Estimated by a model fitted to DFT

compound	theory	remark	work of separation (WoS) [J m-2]
Fd-3m LuIr2(100) on I4/mcm Cr5B3(001)	ML-estimated r2SCAN+rVV10	-	5.1
cubic indium arsenide (110) with a cubic Sc3InN(110) overlayer	ML-estimated r2SCAN+rVV10	this method failed a lab check: work of separation	2.2
tetragonal Ba2ZnN2(101) with a tetragonal Nb3Si2(100) overlayer	ML-estimated r2SCAN+rVV10	this method failed a lab check: work of separation	2.62
cubic Cu3Au(100) with a monoclinic niobium diantimonide (001) overlayer	ML-estimated r2SCAN+rVV10	-	3.04
Pnma HfSi(210) on R-3m PtCoO2(0001)	ML-estimated r2SCAN+rVV10	-	5.83
cubic TbHg(111) with a hexagonal zinc(10-10) overlayer	ML-estimated r2SCAN+rVV10	-	2.01
F-43m GaSb(100) on Fm-3m NiO(100)	ML-estimated r2SCAN+rVV10	-	0.99
trigonal erbium oxyselenide (0001) with a trigonal platinum diselenide (0001) overlayer	ML-estimated r2SCAN+rVV10	this method failed a lab check: work of separation	0.56
tin selenide (010) (Cmcm) with a bct indium(110) overlayer	ML-estimated r2SCAN+rVV10	this method failed a lab check: work of separation	0.54
orthorhombic HfGeTe4(010) with a tetragonal iron platinum (001) overlayer	ML-estimated r2SCAN+rVV10	this method failed a lab check: work of separation	2.2
C2/m NbAs2(20-1) on I4/mmm In(101)	ML-estimated r2SCAN+rVV10	-	1.41
cubic lanthanum nitride (100) with a tetragonal tribarium silicate (001) overlayer	ML-estimated r2SCAN+rVV10	-	0.69
cubic zinc selenide (110) with a hexagonal gallium nitride (11-20) overlayer	ML-estimated r2SCAN+rVV10	-	0.79
cubic NiMnSb(100) with an orthorhombic tungsten ditelluride (001) overlayer	ML-estimated r2SCAN+rVV10	-	1.07
orthorhombic thallium fluoride (100) with a cubic scandium trialuminide (110) overlayer	ML-estimated r2SCAN+rVV10	this method failed a lab check: work of separation	0.73
orthorhombic CaAg(010) with a full-Heusler Co2FeSi(111) overlayer	ML-estimated r2SCAN+rVV10	-	2.53
hexagonal thulium(0001) with a hexagonal cadmium(10-11) overlayer	ML-estimated r2SCAN+rVV10	-	2.31
orthorhombic lanthanum rhodate (001) with a tetragonal tin(100) overlayer	ML-estimated r2SCAN+rVV10	this method failed a lab check: work of separation	1.75
P6/mmm TaB2(0001) on Pa-3 PdAs2(111)	ML-estimated r2SCAN+rVV10	-	4.06
cubic perovskite rubidium germanium iodide (100) with a cubic rubidium manganese fluoride (100) overlayer	ML-estimated r2SCAN+rVV10	-	0.39
Fm-3m HfB12(110) on R-3m RbYS2(10-14)	ML-estimated r2SCAN+rVV10	this method failed a lab check: work of separation	1.21
tetragonal Hf2Ge(101) with a body-centered cubic molybdenum(110) overlayer	ML-estimated r2SCAN+rVV10	-	4.45
hexagonal holmium(10-10) with a tetragonal Ir3Si(001) overlayer	ML-estimated r2SCAN+rVV10	-	4.85
cubic cobalt disilicide (111) with a hexagonal titanium monoselenide (10-10) overlayer	ML-estimated r2SCAN+rVV10	-	1.39